Estimates, from a fitted model

Columns: ML-estimated band gap [electronvolts]; ML-estimated Debye temperature [kelvin]
Cs2Zn(GeS3)2 3.2 189
Fe2Co2O5 1.8 497
KInGe0.6Si1.4S6 3.0 245
La2Ga0.33SbS4.9O0.1 1.9 257
Ni(SiP)3 1.1 558
CsK1.8Rb0.2Sb 1.1 149
C4SO4 3.4 245
Mg0.8Ca1.2PN3 4.3 672
SmLa4NaO8 (Cmmm) 4.9 375
Al0.3B0.7GaMgTe4 1.7 200
CdCr2TeO6 (P21/c) 2.5 392
CoO3Te0.99V0.01 3.2 373
AgCs3O2 2.2 131
Sr0.05Ba0.95CuSF 3.2 298
DyHO2 5.4 395
Bi5.99Sb0.01Si2PtO9 (Fm-3m) 2.0 245